# Predictions of a model fitted to DFT for materials that may not exist (not calculations)

Pm-3m NdHg(100) on I4/mcm KN3(101)
functional: ML-r2SCAN+rVV10 with HSE06 band edges
remark: this method failed a lab check; 4f levels left out
barrier height Φ$_{Bn}$: 1.3 eV

monoclinic Sr$_2$Th$_3$S$_8$ [C2/m]
functional: ML-hybrid DFT (HSE06)
estimated band gap E$_g$: 3.4 eV